scandium nickel germanide ScNiGe (Pnma, orthorhombic), Geᵢ migration, path: the easiest; ML-r2SCAN on a learned potential's paths; migration energy barrier: 0.95 eV
zinc manganese tantalum oxide Zn₂MnTa₂O₈ (C2/c, monoclinic), vacancy-mediated zinc self-diffusion, ion charge: 2, path: the easiest; ML-r2SCAN+U on a learned potential's paths; migration energy barrier: 0.74 eV